{"compound": "RuSb on ZnTe(110)", "method": "ML-r²SCAN with HSE06 band edges", "remark": "this method failed a lab check", "electron barrier [eV]": 1.4}
{"compound": "C49-TiSi2–diamond(110) interface", "method": "ML-r²SCAN with HSE06 band edges", "remark": "this method failed a lab check", "electron barrier [eV]": 4.2}
{"compound": "WNi4–diamond(001) interface", "method": "ML-r²SCAN with HSE06 band edges", "remark": "this method failed a lab check", "electron barrier [eV]": 4.4}
{"compound": "RhPb on BP(001)", "method": "ML-r²SCAN with HSE06 band edges", "remark": "this method failed a lab check", "electron barrier [eV]": 1.4}